Machine-learned estimates follow: all values approximate what the named method would give, and none is a calculation or measurement. Some random noise has been added.

The ML-estimated HSE06 functional places the binding energy of the added interstitial for Pd at an interstitial site added to the vacancy-dopant cluster SeV in Ge (remark: all defects neutral) at 3.17 eV.
The ML-estimated HSE06 number for the total neutral-cluster binding energy of a vacancy decorated with two Zn and one Se on adjacent substitutional sites in silicon is about 6.0 eV.
System: one Re atom in place of a host Si atom with substitutional S on the Si site as its nearest neighbour in SiGe (F-43m) (remark: all defects neutral); functional: ML-estimated HSE06; defect-pair binding energy: 2.1 eV.
What does ML-estimated HSE06 give for the pair stabilization energy (energy saved by combining two neutral defects into a neutral complex) of substitutional Al on the Ge site immediately neighbouring Fe on the Si sublattice in SiGe, ordered as zinc blende (the real alloy is random)? about 0.29 eV.
According to ML-estimated HSE06, the binding energy (neutral pair relative to its separate neutral parts, positive if bound) for germanium with one Ga atom in place of a host Ge atom sitting right next to O substituting for Ge equals about 1.0 eV.
Within the ML-estimated HSE06 approximation, the association energy (energy released on pairing, with all species neutral) for substitutional Zn on the Si site in the first coordination shell of the Cu_i defect in SiGe, ordered as zinc blende (the real alloy is random) takes the value 1.64 eV.
Property: trap binding energy (last interstitial only, all species neutral, positive if trapped); system: the defect in germanium made by adding an interstitial Na atom to a single Si3V defect; ML-estimated HSE06 value: 1.2 eV.
Applied to the first-neighbour pair formed by a single W atom replacing Ge and the Pt_Ge substitutional defect in Ge (Fd-3m), ML-estimated HSE06 gives the pair binding energy (neutral charge states, negative if unbound) as 0.7 eV.
Entry for a defect pair in Ge (Fd-3m) with the Al-on-Ge substitution next to Cr on the Ge sublattice: ML-estimated HSE06 defect-pair binding energy (all species neutral, positive for attraction) = about -0.2 eV.
The ML-estimated HSE06 prediction for the interstitial trapping energy of a vacant site bordered by two Mg in substitutional positions in germanium after capturing interstitial vanadium (remark: all defects neutral) is 2.6 eV.
Based on ML-estimated HSE06, the binding energy for a pair of adjacent defects in SiGe comprising Y on the Si sublattice and the H interstitial (remark: all defects neutral) is estimated at about 2.4 eV.
The short answer is that the ML-estimated HSE06 defect-pair binding energy for Y on the Ge sublattice with Mg substituting for Si as its nearest neighbour in SiGe (F-43m) (remark: all defects neutral) is 2.54 eV.
The ML-estimated HSE06 data give the binding energy (cost of moving the two defects far apart, all species neutral) for a pair of adjacent defects in SiGe (F-43m) comprising a single Al atom replacing Si and a single Sc interstitial as 1.8 eV.
